Estimates, from a fitted model

Each compound, then its ML-estimated band gap E_g [eV]
Cs2Sr2Li2MgH10: 3.91
Fe$_2$Si$_{0.9}$Ge$_{0.1}$Se$_4$: 0.78
BrTe: 1.40
Fm-3m Rb2AgBiI6: 1.74
Si$_{0.096}$Ge$_{0.882}$Sn$_{0.011}$Bi$_{0.011}$: 0.60
Si$_{0.8}$Ge$_{0.2}$Se$_3$: 1.80
Cd$_2$As$_{0.15}$P$_{2.85}$I: 1.80
Pb$_{0.999}$Sn$_{0.01}$Te$_{0.991}$: 0.28
Ag2Bi2TeSe3: 0.30
Nd$_2$S$_{2.9}$O$_{0.1}$: 2.73
Li$_{0.5}$Zn$_{0.65}$Ge$_{1.35}$Ga$_{0.5}$N$_3$: 3.31
As$_{0.95}$Ge$_{0.05}$SeI: 1.67
Cd$_3$As$_{1.5}$P$_{0.5}$ (P4$_2$/nmc, No. 137): 0.14
P-1 SbPSe4: 1.65
K4NiTeO6: 2.86
Mg$_3$GeSe$_5$: 2.33
Al$_{0.85}$Mn$_{0.15}$N: 4.81
Bi$_2$SnNa$_2$Se$_6$: 0.99
Na$_2$PtBr$_6$O$_{18}$: 2.84
SnCr$_2$Ca$_8$O$_{16}$: 2.31
Ag3.6Na2.4AsS5Cl: 2.10
Pnma FeHSO: 1.68
Eu$_{0.1}$Dy$_{0.9}$NbO$_4$: 4.89
SnO$_{0.15}$S$_{0.85}$Se: 1.53